Surrogate-model predictions

P63/mmc MoS2(0001) on P63/mmc InGaO3(0001); estimated r2SCAN+rVV10; work of separation 0.28 J/m^2